Learned estimates of DFT results for known or invented materials

Calculations on the (0001) surface of CuScSb2S6 (P-31c) with ML-r²SCAN+rVV10 yield an ionisation energy of 5.94 eV.
With ML-r²SCAN, we obtain for Rb2Ba2GeSe5 (P-1) an estimated Eg of 2.00 eV.
With ML-r²SCAN, we obtain for the (01-15) surface of Ho2Th (R-3m) a surface energy σ of 1.08 J m-2.
Calculations on MgZrN2 (R-3m) with ML-HSE yield an E_form of -1.45 eV per atom.
Calculations on Sr2ScAlSe5 (Cmc21) (at T = 300 K) with ML-r²SCAN+rVV10 yield a monoisotopic lattice thermal conductivity of 1.96 W/m-K.
Calculations on the (120) surface of BaCr7AlIn7O16 (C2/m) with ML-r²SCAN yield a surface energy σ of 0.80 J m-2.
With ML-r²SCAN, we obtain for Ge-Mg-Te glass (29 at.% Mg and 25 at.% Te, balance Ge) (remark: a learned potential made the glass) a static relative permittivity of 19.6.
With ML-r²SCAN with hybrid band edges, we obtain for amorphous AlSmO3 on 4H-SiC (remark: a learned potential made the glass; this method failed a lab check; 4f levels left out) a conduction-band offset ΔEc (AlSmO3 relative to 4H-SiC) of 0.65 eV.
Calculations on TiS on top of SiGe (110) with ML-r²SCAN yield an interface energy of 1.20 J m-2.
With ML-r²SCAN with hybrid band edges, we obtain for the interface between amorphous Ga0.7Al0.3O1.5 and single-layer MoS2 (remark: a learned potential made the glass; this method failed a lab check) a conduction-band offset ΔEc (Ga0.7Al0.3O1.5 relative to MoS2) of 0.63 eV.
Calculations on the (100) surface of Y5Sb2 (C2/c) with ML-r²SCAN yield a vacuum work function of 3.03 eV.
With ML-r²SCAN+rVV10, we obtain for cubic CuBr (111)A on cubic Cu (111) (remark: this method failed a lab check) a work of separation (WoS) of 1.25 J m-2.
Calculations on Ni(111) on SiC(10−10) (4H structure) with ML-r²SCAN+rVV10 (remark: this method failed a lab check) yield an interfacial cleavage energy of 3.49 J m-2.
With ML-r²SCAN, we obtain for GdSb3O9 (P21/m) a G of 85 GPa.
With ML-r²SCAN, we obtain for H and S on each other's sites in C11H15N5O3S (P21) (charge: 0) a swap energy ΔE_swap for two nearby atoms of 1.07 eV.
Calculations on the (101) surface of YZr3N4 (C2/m) with ML-r²SCAN yield a surface energy σ of 1.47 J m-2.
Calculations on RbTmSiS4 (P-1) with ML-r²SCAN and r²SCAN+rVV10 yield an ε_inf of 4.22.
With ML-r²SCAN+rVV10, we obtain for HgCd2Se3 (Cmc21) (remark: without LO-TO splitting) a highest-frequency Γ mode without LO–TO splitting of 195 cm⁻¹.
With ML-r²SCAN+rVV10, we obtain for tetragonal W5Si3 (110) on cubic MgO (100) (remark: this method failed a lab check) a work of separation (WoS) of 1.08 J m-2.
With ML-r²SCAN, we obtain for largely disordered ScSr on amorphous HfO2 (remark: a learned potential made the glass; this method failed a lab check) a metal gate effective work function of 3.28 eV.
Calculations on ordered Cs0.5Na0.5F (C2/c) with ML-HSE yield an estimated Eg of 7.67 eV.
With ML-r²SCAN, we obtain for a neutral O vacancy in CsSmO2 (R-3m) (O-rich) a defect formation energy of 6.58 eV.
With ML-HSE06 with spin–orbit coupling, we obtain for Zn0.25Cd0.75Se/GaSb on Zn0.375Cd0.625Se(001) (remark: this method failed a lab check) a valence band step from GaSb to Zn0.25Cd0.75Se of -1.57 eV.
Calculations on C12H8FP2O2V (P-1) with ML-r²SCAN+rVV10 yield a mh* of 15.2 m_e.